Surrogate-model predictions

compound; functional; remark; work of separation [J/m2]
Ca2SnO4(101)/YNiBi(100); surrogate r²SCAN+rVV10; -; 1.2
Pt2Si(100)/AlAs(110); surrogate r²SCAN+rVV10; this method failed a lab check: work of separation; 1.9
Mo2GaC(0001)/Nb3Au(100); surrogate r²SCAN+rVV10; -; 5.1
SrSn(111)/Ca3SiO(100); surrogate r²SCAN+rVV10; this method failed a lab check: work of separation; 0.9
P-421c Pd4S(110) on P42/mnm MoO2(101); surrogate r²SCAN+rVV10; -; 2.1
ZrTe(11-20)/V(110); surrogate r²SCAN+rVV10; -; 2.8
LaMg3(110)/Gd2Ti2O7(110); surrogate r²SCAN+rVV10; this method failed a lab check: work of separation; 1.5
BaO2(001)/NaInS2(10-14); surrogate r²SCAN+rVV10; -; 0.8
HoTl(110)/RbTbSe2(10-14); surrogate r²SCAN+rVV10; this method failed a lab check: work of separation; 0.8
Cmcm CaTi2O4(010) on Fd-3m Si(100); surrogate r²SCAN+rVV10; this method failed a lab check: work of separation; 2
NdB6(111)/WSe2(0001); surrogate r²SCAN+rVV10; this method failed a lab check: work of separation; 0.5
Co2Si(001)/CuBSe2(110); surrogate r²SCAN+rVV10; this method failed a lab check: work of separation; 2
CoAl(110) on a 4H-structured SiC(10−10) substrate; surrogate r²SCAN+rVV10; this method failed its lab check; 3
NbAs(001)/Gd2Ti2O7(100); surrogate r²SCAN+rVV10; this method failed a lab check: work of separation; 1.2
Fddd TiGe2(111) on P21/c Ba2TiO4(001); surrogate r²SCAN+rVV10; this method failed a lab check: work of separation; 0.8
Ag(111)/monoclinic Al2O3(100); surrogate r²SCAN+rVV10; this method failed a lab check: work of separation; 0.5
Ti6O(0001)/ErSb(100); surrogate r²SCAN+rVV10; -; 2.5
Cmcm CrB(111) on I4/mmm Hf3Te2(001); surrogate r²SCAN+rVV10; -; 0.6
La(001) on a Si-ended W5Si3(110) substrate; surrogate r²SCAN+rVV10; this method has passed no lab check, and failed one on pairs that react; 2.7
NdZn(100)/ThP(100); surrogate r²SCAN+rVV10; -; 1.8
monoclinic HfZrO4(001) [ferroelectric hafnia (100)]/AlF3(01-12); surrogate r²SCAN+rVV10; -; 1.8
Ni5Ge3(110)/Sc3InN(100); surrogate r²SCAN+rVV10; -; 3.1
Ir2Si(100)/CoB(210); surrogate r²SCAN+rVV10; -; 4.4
Ni3Sn4(100)/YNi2(100); surrogate r²SCAN+rVV10; -; 3.1
Mo2C(010)/AgGaSe2(101); surrogate r²SCAN+rVV10; this method failed a lab check: work of separation; 2.2
Ir(111) on Mo2C(111) (ζ-Fe2N structure); surrogate r²SCAN+rVV10; this method has passed no lab check, and failed one on pairs that react; 4.2
Sr(111) on B2O3(01−11) (trigonal boria structure); surrogate r²SCAN+rVV10; this method failed a lab check: a work of adhesion's change between two substrates; 0.5
Fd-3m LiGa(111) on P6/mmm BaAg5(0001); surrogate r²SCAN+rVV10; -; 1.3
V(110)/NbSb2(20-1); surrogate r²SCAN+rVV10; -; 3.2
Pnma IrSi(011) on P-6m2 MoP(10-11); surrogate r²SCAN+rVV10; -; 3.2
Fm-3m Yb(110) on R-3m PtTe(0001); surrogate r²SCAN+rVV10; -; 2
Pt(001) on a rutile-structured SiO2(110) substrate; surrogate r²SCAN+rVV10; this method failed a lab check: a work of adhesion's change between two substrates; 0.9